About these data: all values are estimated by a machine-learned model of the named method and are neither calculated nor measured. Some random noise has been added.

If you need the defect-defect binding energy for the nearest-neighbour pair of C at a site normally held by Se and a single Hf adatom in monolayer MoSe2 (remark: all defects neutral), surrogate HSE06 gives 2.0 eV.
Entry for the centre in TiO2 (P42/mnm) resulting from the capture of a single Fe interstitial by a single Ti vacancy (remark: all defects neutral): surrogate HSE06 pair binding energy = 6.50 eV.
For the Si_Zr substitutional defect adjacent to a single Si atom replacing O in ZrO2 (P21/c), the binding energy (energy released when two neutral defects form a neutral pair) expected from surrogate HSE06 is 2.14 eV.
For an extra Al atom between lattice sites immediately neighbouring a single Nb interstitial in germanium (remark: all defects neutral), the pairwise binding energy at the surrogate HSE06 level of theory is 1.2 eV.
The surrogate r2SCAN number for the relaxed work of separation (cost per unit area of detaching the film, with the impurity on the more favourable face) of a layer of Ta(110) on a substrate of rock salt-type NaCl(001) with 5.8 atoms/nm² of N sandwiched between them (remark: not checked against measurements) is about 0.2 J/m2.
The value we adopt for the surrogate r2SCAN work of separation after relaxation of the interface between Pt(001) and Re-ended rhenium diboride-type ReB2(0001) containing S at an areal density of 8.0 nm^-2 (remark: not checked against measurements) is 1.06 J/m².
Surrogate HSE06 predicts the binding energy (separated minus paired, all defects neutral) for a pair of adjacent defects in ZnO comprising a single N interstitial and an interstitial F atom to be 2.22 eV.
For a defect pair in monolayer MoS2 with one Au atom adsorbed on the sheet next to Ru at a site normally held by Mo, we find the surrogate HSE06 neutral binding energy (referenced to the two isolated neutral defects, positive if pairing is favoured) to be 1.3 eV.
Based on surrogate HSE06, the pair binding strength (energy by which the neutral pair lies below its separate neutral constituents) for one La atom in place of a host Si atom in the first coordination shell of vanadium occupying one Si site in SiGe (F-43m) is estimated at about 1.9 eV.
What does surrogate HSE06 give for the binding energy (energy released when two neutral defects form a neutral pair) of the 1NN complex of the Nb-on-Te substitution with the vanadium adatom in monolayer MoTe2? -0.3 eV.
In the case of an extra Nb atom between lattice sites at the interface of Fe3Si (D03) on Si(111) (remark: an idealized interface), the bulk-to-interface segregation energy from surrogate r2SCAN is -3.61 eV.
Going by surrogate r2SCAN, the work of adhesion (energy per area to part the interface into relaxed surfaces, leaving the impurity where the energy is lower) for the CuPd(110)/tetragonal zirconia-type HfO2(101) stack with 1.0e15 Cl atoms per square centimetre between the layers (remark: not checked against measurements) should be 0.1 J/m2.
The surrogate HSE06 value of the vacancy-dopant cluster binding energy (amount by which the neutral cluster lies below all its isolated neutral parts) for a vacancy with one Bi and two B on neighbouring lattice sites in Si (Fd-3m) is 3.3 eV.
Using surrogate r2SCAN+rVV10, we find that the separation energy per unit area (after relaxation, impurity kept on the side that minimizes the energy) for the Pt(111)/tetragonal zirconia-type ZrO2(001) interface after the addition of 10.3 H atoms per square nanometre (remark: this method failed a lab check: a work of adhesion's change between two substrates) is about 0.5 J/m2.
